Crystal, Space group, Case, Functional, Remark, Result
Ga8RuZr2, #160, "Ru_Zr + Zr_Ru antisite pair, charge: 0", ML-DFT-r2SCAN, -, close anti-site pair energy 1.33 eV
V2Al6ScBe2RbO18, #166, -, ML-DFT-r2SCAN, -, electron effective mass m* 10.7 m0
As3P11, Pbcn, -, ML-r2SCAN+rVV10, -, effective mass of holes 0.76 m0
a-Ge73S27 (at.%), -, -, ML-r2SCAN+D3, a learned potential made the glass, estimated E_gap (excl. tail states) 1.30 eV
In27BiP26, F-43m, -, ML-r2SCAN+rVV10, -, shear elastic modulus 33.0 GPa
Ba2NF, P-3m1, interstitial Ba, ML-DFT-HSE06, further charges may be stable, (+/0) thermodynamic transition level above the valence band edge 1.94 eV
Cu, Fm-3m, dilute Pt solute, ML-DFT-r2SCAN, -, solution energy referenced to the solute's elemental chemical potential -0.59 eV
C6H7Br2N (102), #14, from the bulk band edges, ML-DFT-HSE06, -, ionization potential (IP) 6.62 eV
Al24Ti11As (10-17), #166, -, ML-DFT-r2SCAN, -, specific surface energy 1.53 J m-2
Ti2Se (100), #58, -, an ML model of the study of adsorption in HSE06+D4 (starting from r2SCAN's structures), -, energy of adsorption of CO from the D4-corrected HSE06 hybrid functional -3.18 eV
GaAs0.8125P0.1875/GaAs on Ge(001), -, -, ML-HSE06+SOC, this method failed a lab check, CBM of GaAs relative to GaAs0.8125P0.1875 -0.10 eV
Cs2Be3Br8, R-3m, -, ML-r2SCAN+rVV10, -, electron effective mass m* 0.38 m0
Zr2Hf2O, #47, -, ML-DFT-HSE06, -, formation energy -1.14 eV/atom
LaCrUO6, C2/c, "neutral O vacancy, O-rich", ML-DFT-r2SCAN, -, formation enthalpy 4.50 eV
NdSbO4, #15, Nd_i, ML-DFT-HSE06, further charges may be stable; 4f levels left out, (+/0) thermodynamic transition level above the valence band edge 3.97 eV
GdNa2KPBr11, #1, -, ML-r2SCAN+rVV10, -, effective mass of holes 3.4 m0